ML-r2SCAN meta-GGA gives NbSi2 on ZnO(000-1) an interfacial energy of -0.05 J m⁻².